Approximate values from a learned model (not calculations):

WNiB (Pnma), (101) surface / an ML model of the study of adsorption in HSE06 (starting from r2SCAN's structures) / HSE06 adsorption energy of H -1.05 eV
a-Si₃₂.₄Mg₁.₄O₆₆.₂ / ML-r2SCAN (remark: a learned potential made the glass) / energy of formation per atom -2.92 eV atom⁻¹
film of Pd₃S(001) [Cmcm] on Au(100) [Fm3̄m] / ML-r2SCAN+rVV10 (remark: this method failed a lab check) / work of separation (WoS) 2.43 J/m²
film of Zr₂InN(0001) [P6₃/mmc] on Si₃N₄(112̄0) [P6₃/m] / ML-r2SCAN+rVV10 (remark: this method failed a lab check) / work of separation (WoS) 3.91 J/m²
Ba₂₁Ca₃As₈N₄F₁₂ (P4₂/m, no. 84) / ML-r2SCAN+rVV10 / mh* 1.29 m_e
GaSb₀.₉₃₇₅As₀.₀₆₂₅–GaSb heterointerface (substrate: Al₀.₅₆₂₅Ga₀.₄₃₇₅Sb(001)) / ML-HSE06 with spin–orbit coupling (remark: this method failed a lab check) / ΔEc (second layer relative to the first layer) 0.10 eV
Pt₂Cu₄Zn (C2/m, no. 12) / ML-r2SCAN / ΔHf -0.21 eV atom⁻¹
SrCd₄O₅ (I4/m, no. 87) / ML-r2SCAN / me* 0.197 m_e
CaSn(AsO4)2 (C2/c) / ML-r2SCAN / predicted Eg 3.36 eV
TiSnTeO7 (C2) / ML-r2SCAN+rVV10 / ΔHf -1.98 eV atom⁻¹
amorphous iron-titanium-boron (53 at.% Fe, 17 at.% Ti and 30 at.% B) / ML-r2SCAN (remark: a learned potential made the glass) / ΔE_form -0.13 eV atom⁻¹
Fm-3m KCl(110) on F-43m GaN(110) / ML-r2SCAN+rVV10 with HSE06 band edges / ΔEv (film relative to the substrate) -2.27 eV